Surrogate-model predictions

Q: What does ML-estimated r2SCAN+rVV10 give for ThNi$_{2}$ (10$\bar{1}$1) grown on RbLuO$_{2}$ (10$\bar{1}$4) (remark: this method failed a lab check: work of separation)?
A: The ideal work of separation (W$_{sep}$) is 1 J/m².

Q: What does ML-estimated r2SCAN+rVV10 give for Zr$_{3}$Si (110) grown on zinc oxide (10$\bar{1}$0) (remark: this method failed a lab check: work of separation)?
A: The ideal work of separation (W$_{sep}$) is 3.4 J/m².

Q: What does ML-estimated r2SCAN+rVV10 give for TbMg (100) grown on YGe$_{3}$ (010)?
A: The ideal work of separation (W$_{sep}$) is 2.9 J/m².

Task: estimate the ML-estimated r2SCAN+rVV10 result for molybdenum (111) grown on nickel subsulfide (01$\bar{1}$2).
Answer: ideal work of separation (W$_{sep}$) 4.2 J/m²

Q: What does ML-estimated r2SCAN+rVV10 give for P6/mmm TaB2(0001) on P21/c Ca3WO6(010) (remark: this method failed a lab check: work of separation)?
A: The ideal work of separation (W$_{sep}$) is 2.4 J/m².

Q: What does ML-estimated r2SCAN+rVV10 give for diplatinum silicide (100) grown on indium monoselenide (0001) [P6$_{3}$/mmc] (remark: this method failed a lab check: work of separation)?
A: The ideal work of separation (W$_{sep}$) is 0.6 J/m².

Task: estimate the ML-estimated r2SCAN+rVV10 result for I4/mmm In(101) on P63/mmc Ti2AlN(10-10).
Answer: ideal work of separation (W$_{sep}$) 1.7 J/m²

Task: estimate the ML-estimated r2SCAN+rVV10 result for palladium silicide (10$\bar{1}$0) grown on Ti$_{2}$Se (110).
Answer: ideal work of separation (W$_{sep}$) 3.4 J/m²

Q: What does ML-estimated r2SCAN+rVV10 give for KPrS$_{2}$ (0001) grown on antimony telluride (0001)?
A: The ideal work of separation (W$_{sep}$) is 0.3 J/m².

Task: estimate the ML-estimated r2SCAN+rVV10 result for LaMg (111) grown on rubidium sulfide (111) (remark: this method failed a lab check: work of separation).
Answer: ideal work of separation (W$_{sep}$) 0.8 J/m²

Q: What does ML-estimated r2SCAN+rVV10 give for aluminum phosphate (0001) grown on sodium selenide (111)?
A: The ideal work of separation (W$_{sep}$) is 1.4 J/m².

Q: What does ML-estimated r2SCAN+rVV10 give for scandium monoselenide (100) grown on CaGe$_{2}$O$_{5}$ (010) (remark: this method failed a lab check: work of separation)?
A: The ideal work of separation (W$_{sep}$) is 0.9 J/m².

Task: estimate the ML-estimated r2SCAN+rVV10 result for KHoS$_{2}$ (10$\bar{1}$4) grown on silver indium sulfide (110).
Answer: ideal work of separation (W$_{sep}$) 0.7 J/m²

Task: estimate the ML-estimated r2SCAN+rVV10 result for Pd$_{3}$Sn (111) grown on orthorhombic barium titanate (010) (remark: this method failed a lab check: work of separation).
Answer: ideal work of separation (W$_{sep}$) 0.9 J/m²

Q: What does ML-estimated r2SCAN+rVV10 give for Ti$_{2}$InN (0001) grown on thorium mononitride (100)?
A: The ideal work of separation (W$_{sep}$) is 2.4 J/m².

Q: What does ML-estimated r2SCAN+rVV10 give for Pm-3m SrTl(110) on P21/m ZrTe3(001)?
A: The ideal work of separation (W$_{sep}$) is 1.3 J/m².